Compound & Space group & Functional & Remark & Result \\
\hline
NiAs/InAlP$_2$(110) contact & - & ML-r²SCAN & - & areal energy density of the interface 0.8 J m⁻² \\
Th$_{21}$Mn$_{20}$Si$_2$C$_{14}$ & P6$_3$/mmc & ML-r²SCAN & - & K$_0$ 95 GPa \\
RhBr$_3$ homobilayer & - & ML-r²SCAN+rVV10 & this method failed a lab check & W$_{sep}$ 0.23 J m⁻² \\
Pm-3m KMnF3(110) on P-4m2 InGaAs2(100) [zincblende (110)], fit 2 & - & ML-r²SCAN+rVV10 with HSE06 band edges & - & hole barrier from KMnF$_3$ into InGaAs$_2$ -2.3 eV \\